Surrogate-model predictions

| formula | symmetry | case | functional | result |
|---|---|---|---|---|
| SiC | F-43m | Sn hopping via vacancies, 3C, on C's site, paired with a vacancy of C, charge -1 | estimated HSE06 | rate-limiting migration barrier 5.85 eV |
| YF3 | Pnma | As migration by the vacancy mechanism, orthorhombic, on F's site, paired with a vacancy of F, charge -1 | ML-predicted r2SCAN | long-range migration barrier 1.52 eV |
| zinc-blende ZnTe | - | Si interstitial, q = -2 | surrogate r2SCAN | migration barrier 0.81 eV |
| HfZrO4 | Pc | interstitial Fe atoms in charge state 0, ordered ferroelectric | surrogate HSE06 | diffusion barrier 1.5 eV |
| Ga2O3 | C2/m | interstitially diffusing P in the +1 charge state, β-phase | ML-estimated r2SCAN | migration barrier 0.96 eV |
| GaSb | F-43m | migration of interstitial cadmium, zinc-blende, charge +2 | ML-predicted r2SCAN | activation energy for migration 0.48 eV |